KVO$_3$ in P-1, triclinic | ML-r2SCAN shifted to the HSE06 gap | direct absorption coefficient at 589 nm 0.0 per μm
SnPRhSe2 in Pnma | ML-r2SCAN+rVV10 and r2SCAN | average LO phonon energy 20.7 meV